Output of a DFT surrogate for possibly hypothetical materials.

Within ML-r²SCAN, H6KNa2Rh in P-3m1, #164 is found to have an average electron effective mass of 0.70 m_0. Within an ML model of a dielectric-dependent hybrid with spin–orbit coupling, the β-Ga2O3/β-(AlxGa1−x)2O3 (x = 0.75) interface, coherently strained to (010)-oriented β-Ga2O3 (remark: this method failed a lab check) is found to have a VBM of the first layer relative to the second layer of 0.13 eV. Within ML-r2SCAN+rVV10 with HSE06 band edges, AgMg(110) deposited on Sc2Si2O7(110) is found to have a φBn of 1.32 eV. Within ML-r2SCAN+rVV10, monolayer WS2 on Cr(100) is found to have an unrelaxed work of separation W_sep of 2.28 J m-2.